Estimates, from a fitted model

Each compound, then its ML-estimated band gap [eV]
SbIO = 2.27
Cs3Sb2Cl8.95F0.05 [P-3m1] = 2.96
NaCdP = 1.07
Na4PbSe3 = 1.86
Pb0.79Si0.21Te = 0.54
Rb0.98K0.02BiSe2 = 0.95
OCSP [R3m, #160] = 3.54
SmF2.97Br0.03 = 8.99
Gd3Cl2.85WBr0.15O6 = 3.69
NaHg2InO4 = 2.65
NbZnAgSe4 = 1.58
ScGeSbO5 = 3.75
YCuSO = 2.99
W0.99Nd0.01O3 = 2.79
Ag2CdSnTe0.09Se2.91S = 1.27
K2Ta0.2V0.8AgSe4 = 1.47
SmOF = 6.10
FeGe0.8Zr0.2O3 = 2.51
SnS1.9Se0.1 [P-3m1] = 2.07
CeEr0.95Sb0.05S3 = 1.35
CsCe4SbS9 = 1.97
Tl0.25Na0.75SbP2S6 = 2.38
Cs3Sc2In3F18 = 7.08
Ag0.43K0.57BiSe2 = 0.68